{"compound": "francium bismuth sulfide (Fr3BiS3)", "space_group": "P21/m, monoclinic", "method": "ML-HSE06", "predicted bandgap energy [eV]": 2.8}
{"compound": "Al4C2MgP2", "space_group": "P42/m, tetragonal", "method": "ML-HSEsol", "predicted bandgap energy [eV]": 1.5}
{"compound": "α-HIO3", "method": "ML-HSE06+D3", "predicted bandgap energy [eV]": 4.5}
{"compound": "Na2TiN2", "space_group": "P-3m1", "method": "ML-DD-r2SCANH", "predicted bandgap energy [eV]": 1.7}
{"compound": "AlBaLa3MgO8", "space_group": "Amm2, orthorhombic", "method": "ML-HSE06", "predicted bandgap energy [eV]": 4.1}
{"compound": "Ba2Y2SeS3F2", "space_group": "P-1", "method": "ML-HSE06", "predicted bandgap energy [eV]": 2.7}
{"compound": "quadruple perovskite BiCr4Cu3O12", "space_group": "Im-3, cubic", "method": "ML-HSE06", "predicted bandgap energy [eV]": 0.2}
{"compound": "Ba-Sr-Hf-Zr compound Ba4Sr2HfZr2", "space_group": "Cmm2, orthorhombic", "method": "ML-HSE06", "predicted bandgap energy [eV]": 0.0}
{"compound": "platinum gallium oxide (Pt2Ga2O7)", "space_group": "C2/m, monoclinic", "method": "ML-HSE06", "predicted bandgap energy [eV]": 3.1}
{"compound": "AsIn2O8V", "space_group": "Pmc21, orthorhombic", "method": "ML-HSE06", "predicted bandgap energy [eV]": 4.4}
{"compound": "RuNb2O6", "space_group": "Pbcn", "method": "ML-HSE06", "predicted bandgap energy [eV]": 1.9}
{"compound": "BiC3Sb", "space_group": "Pm, monoclinic", "method": "ML-HSE06", "predicted bandgap energy [eV]": 0.0}
{"compound": "BaCa3Hf8Cl40", "space_group": "Cm", "method": "ML-PBE0", "predicted bandgap energy [eV]": 5.9}
{"compound": "palladium hafnium oxide (Pd2HfO6)", "space_group": "Pbcn, orthorhombic", "method": "ML-HSE06", "predicted bandgap energy [eV]": 2.2}
{"compound": "Ag2CuGeSe4", "space_group": "I-4", "method": "ML-HSE06", "predicted bandgap energy [eV]": 0.0}
{"compound": "Rb2TlPaS4", "space_group": "P2/m", "method": "ML-HSE06", "predicted bandgap energy [eV]": 1.7}
{"compound": "AgMg2GaTe4", "space_group": "I-42m", "method": "ML-QSGW", "predicted bandgap energy [eV]": 3.0}
{"compound": "cobalt scandium indium fluoride (CoScInF6)", "space_group": "Cmcm, orthorhombic", "method": "ML-HSE06", "predicted bandgap energy [eV]": 4.3}
{"compound": "Co2Hf2Pd2Sb4Zr", "space_group": "Pm, monoclinic", "method": "ML-HSE06", "predicted bandgap energy [eV]": 0.0}
{"compound": "magnesium chloride (MgCl4)", "space_group": "Cmmm, orthorhombic", "method": "ML-HSE06", "predicted bandgap energy [eV]": 3.7}
{"compound": "Cs6Li4Ba5Mg5H30", "space_group": "R-3m", "method": "ML-DD-RSH-CAM with spin-orbit coupling", "predicted bandgap energy [eV]": 4.4}
{"compound": "yttrium hafnium titanium oxide (Y16Hf15TiO56)", "space_group": "R-3m, rhombohedral", "method": "ML-HSE06", "predicted bandgap energy [eV]": 4.5}
{"compound": "AgInI4", "space_group": "P21/c", "method": "ML-DD-r2SCANH with spin-orbit coupling", "predicted bandgap energy [eV]": 3.3}
{"compound": "RbPbMnBr5", "space_group": "Cc", "method": "ML-HSE06", "predicted bandgap energy [eV]": 4.2}